Estimated by a model fitted to DFT

Task: estimate the ML-HSE06 hybrid DFT result for Al on Hf's site next to interstitial Cu in monoclinic HfO2 (space group P21/c) (remark: shallow levels aren't counted).
Answer: transition level ε(+1/0) measured down from the CBM 2.82 eV